# A fitted model's guesses for materials that may not exist

* MgMn(SeO4)2 in R-3, at 300 K: ML-r2SCAN+U κL (isotopically pure) 3.1 W/mK
* Ti₂SiO₅ in C2/c, #15, at 300 K: ML-r2SCAN+U κL (isotopically pure) 8 W/mK
* Ag2LiTaTe4 in Pnna: ML-r2SCAN+rVV10 isotopically pure average lattice thermal conductivity at room temperature (r2SCAN, BTE) 0.8 W/mK
* Sr₃SiGe₂W₃O₁₈ in P-1, #2, at 300 K: ML-r²SCAN κL (isotopically pure) 1.8 W/mK